# Estimates from a network trained on simulations for real and hypothetical materials

crystal  symmetry  system  functional  remark  result
C10H14O2  P21/c, No. 14  -  ML-r2SCAN+rVV10  -  effective mass (holes) 6 m₀
TiTe on CdSe(0001)  -  -  ML-DFT-r2SCAN  -  specific interfacial energy -0.6 J m-2
RbMnO4 (rubidium permanganate)  Pccm, No. 49  (131)-oriented surface, from the bulk band edges  ML-DFT-r2SCAN  -  IP 7.7 eV
FrBiSe2  R-3m, No. 166  T = 300 K  ML-DFT-r2SCAN  -  κL (isotopically pure) 1.0 W/m·K
Ge2TaO6  C2, No. 5  -  ML-DFT-r2SCAN  -  ε∞ (r2SCAN) 3.7
amorphous silicon aluminum lanthanum oxide (Si0.56Al0.35La0.09O1.78)  -  -  ML-r2SCAN+rVV10  a learned potential made the glass  energy of formation -3.1 eV/atom
SnF3(100) [Fm-3m]/SiSe2(10-11) [P3221] heterointerface, lattice match 2  -  -  ML-r2SCAN+rVV10 with HSE06 band edges  -  valence-band edge of SnF3 above that of SiSe2 -1.5 eV
a-Lu0.8Sc0.2O1.5 on a monolayer MoS2 substrate  -  -  ML-r2SCAN with hybrid band edges  a learned potential made the glass; this method failed a lab check  conduction band offset (CBO, Lu0.8Sc0.2O1.5 relative to MoS2) 3.2 eV
Nb3Te(100) [Pm-3n]/MgTe2O5(110) [Pbcn] interface  -  -  ML-r2SCAN+rVV10  this method failed a lab check  interface separation energy 3.1 J m-2
KTaO3(110)–Sc(0001) interface  -  -  ML-r2SCAN+rVV10 with HSE06 band edges  -  n-type barrier height -0.4 eV
Hf3Ir3Ru2  C2/m  -  ML-DFT-r2SCAN  -  incompressibility 246 GPa
Fe2CTe2  R-3m, No. 166  -  ML-r2SCAN+rVV10  -  Drude plasma energy ħΩ_p 2.8 eV
a-ZrON (38.1 at.% Zr, 33.4 at.% O and 28.5 at.% N)  -  -  ML-r2SCAN+rVV10  a learned potential made the glass  Young modulus 151 GPa
Y6Ga9Si4Ru3Rh6Au2  I4mm, No. 107  -  ML-DFT-r2SCAN  -  Drude plasma energy ħΩ_p 3.2 eV
a-S-Te-Si-Se (26 at.% Te, 16 at.% Si and 14 at.% Se, balance S)  -  -  ML-r2SCAN with HSE06's shift  a learned potential made the glass; this method failed a lab check  estimated Tauc band gap 1.0 eV
TiSi2(010) [Cmcm] deposited on InF3(0001) [R-3c]  -  -  ML-r2SCAN+rVV10 with HSE06 band edges  this method failed a lab check  n-type barrier height 0.3 eV